formula; space group; system; theory; remark; result
cubic Ca3As2; #206; As_i; ML-DD-RSH-CAM; further charges may be stable; charge-state transition level (−/0) referenced to the VBM 1.5 eV
two-layer Mn2Se slab; -; -; ML-r2SCAN+rVV10; this method failed a lab check; interfacial work of separation 0.42 J/m²